{"compound": "Np2Cu3Ag4F27", "space_group": "R3", "method": "ML-DFT-HSE06", "predicted bandgap [eV]": 1.0}
{"compound": "germanium(001)/PtSn₄ interface", "method": "ML-r2SCAN with HSE06 band edges", "remark": "this method failed a lab check", "Ec − EF at the interface [eV]": 0.6}
{"compound": "Ba", "space_group": "I4/mmm", "system": "dilute Si solute", "method": "ML-DFT-r2SCAN", "heat of solution ΔH_sol from the pure element [eV]": -0.2}
{"compound": "BN (boron nitride)", "space_group": "P6₃/mmc", "system": "zinc on the boron site", "method": "ML-PBE0", "remark": "further charges may be stable", "trap level Et − Ev (0/−1) [eV]": 1.9}
{"compound": "TaCrSi₂(010) surface", "space_group": "Pbam", "method": "an ML model of the study of adsorption in HSE06+D4 (starting from r2SCAN+rVV10's structures)", "adsorption energy of sulfur from HSE06 with the D4 dispersion correction [eV]": -2.3}
{"compound": "TmTaGe", "space_group": "P4/nmm", "system": "Ta and Tm on each other's sites, charge: 0", "method": "ML-DFT-r2SCAN", "formation energy of a close antisite pair [eV]": 2.5}
{"compound": "TiNiPd6", "space_group": "P4/mmm", "method": "ML-DFT-r2SCAN", "formation energy [eV atom⁻¹]": -0.3}
{"compound": "Ta7Nb14V2Tc7Mo3", "space_group": "R3m", "method": "ML-DFT-r2SCAN", "formation energy [eV atom⁻¹]": -0.2}
{"compound": "Sc₄BC₂", "space_group": "C2/m", "method": "ML-DFT-r2SCAN", "formation energy [eV atom⁻¹]": -0.5}
{"compound": "Ta₄AuSe₈", "space_group": "F4̄3m", "method": "ML-DFT-r2SCAN", "formation energy [eV atom⁻¹]": -0.8}
{"compound": "Ge₃PdPt₂Zn₃", "space_group": "P6̄2m", "method": "ML-DFT-r2SCAN", "K0 [GPa]": 135}
{"compound": "CuLi2S4", "space_group": "P2/m", "system": "Li vacancy", "method": "ML-DFT-HSE06", "remark": "further charges may be stable", "trap level Et − Ev (0/−1) [eV]": 0.1}
{"compound": "cubic cadmium selenide (110)/orthorhombic SrN₆(001) interface", "method": "ML-r2SCAN+rVV10", "remark": "this method failed a lab check", "ideal work of separation (W_sep) [J m⁻²]": 0.4}
{"compound": "Mg3Cd3Te2SeS3", "space_group": "P2/m", "system": "at 300 K", "method": "ML-r2SCAN+rVV10", "lattice thermal conductivity without isotope scattering [W m-1 K-1]": 2.4}
{"compound": "amorphous Zr73Ni16Si11 oxide", "method": "ML-DFT-r2SCAN", "remark": "a learned potential made the glass", "static relative permittivity εr": 20}
{"compound": "Hf₃Pt₈Ga₃", "space_group": "Pnnm", "method": "ML-r2SCAN+rVV10", "G [GPa]": 70}
{"compound": "Mg3BeTe4", "space_group": "P-43m", "method": "ML-HSEsol", "formation energy [eV atom⁻¹]": -0.8}
{"compound": "Sr5SiPb2O11", "space_group": "P21/m", "method": "ML-DFT-r2SCAN", "lattice contribution to the thermal conductivity at 300 K (directional average, single isotope per element, r2SCAN + BTE) [W m-1 K-1]": 1.4}
{"compound": "monolayer ZrSe2 on Tl(10-10)", "method": "ML-r2SCAN+rVV10", "Wad (unrelaxed) [J m⁻²]": 0.5}
{"compound": "Au3Cu on c-BN(110)", "method": "ML-DFT-r2SCAN", "areal energy density of the interface [J m⁻²]": 3.8}
{"compound": "C7H14BrN10NdO6", "space_group": "P-1", "system": "H vacancy", "method": "ML-r2SCAN+rVV10 with HSE06 band edges", "remark": "further charges may be stable; 4f levels left out", "trap level Et − Ev (0/−1) [eV]": 1.9}
{"compound": "PbMgI₄(512̄) surface", "space_group": "C2/m", "system": "from the bulk band edges", "method": "ML-DFT-HSE06", "ionization potential [eV]": 6.5}
{"compound": "Ba₀.₅Sr₀.₅HfO₃/lanthanum scandate on SrZr₀.₇₅Sn₀.₂₅O₃(001)", "method": "an ML model of a dielectric-dependent hybrid with spin–orbit coupling", "remark": "this method failed a lab check", "CBM of the second layer relative to the first layer [eV]": 0.6}
{"compound": "AgCd₂AlS₄", "space_group": "I4̄2m", "method": "ML-DFT-r2SCAN", "optical dielectric constant calculated with r2SCAN": 5.4}